Estimates, from a fitted model

For each compound: ML-estimated band-gap energy [eV]; ML-estimated atomic volume [Å^3]; ML-estimated enthalpy of formation from the elements [eV/atom]; ML-estimated bulk modulus [GPa]; ML-estimated nanoindentation hardness [GPa]
NGe₃: 0.90 17.6 0.04 76 7.6
barium strontium oxide (Ba₀.₅Sr₀.₅O): 4.64 19.0 -2.9 82 4.07
aluminum indium nitride (Al₀.₈₄In₀.₁₆N): 4.49 11.1 -1.4 186 14.7
Sr0.9La0.1SnO3: 4.48 13.3 -2.6 163 9.4
potassium tantalum niobium sulfide (K₆Ta₃.₂₃Nb₀.₇₇S₂₂): 1.96 25 -1.0 18.7 1.37
indium gallium phosphide (In₀.₉Ga₀.₁P): 1.48 25 -0.36 70 4.99
thallium zinc oxide (Tl₂Zn₃O₆): 1.98 13.1 -1.3 137 4.32
PrGaSi₃O₉: 6.63 12.9 -3.1 129 9.3